Learned estimates of DFT results (not simulated directly)

| Crystal | Theory | Remark | Predicted Tauc gap [eV] |
|---|---|---|---|
| melt-quenched amorphous W-In-Hf-O (cation ratio W:In:Hf = 55:33:12) | ML-r2SCAN with HSE06's shift | a learned potential made the glass; this method failed a lab check | 4.10 |
| melt-quenched amorphous Al-Sr-Li-O (cation ratio Al:Sr:Li = 59:23:18) | ML-r2SCAN with HSE06's shift | a learned potential made the glass; this method failed a lab check | 5.25 |
| melt-quenched amorphous Na44.4W11.1O22.2N22.2 | ML-r2SCAN with HSE06's shift | a learned potential made the glass; this method failed a lab check | 3.31 |
| melt-quenched amorphous Ba/B-doped ZrO2 (12 cation % Ba and 7 cation % B) | ML-r2SCAN with HSE06's shift | a learned potential made the glass; this method failed a lab check | 5.19 |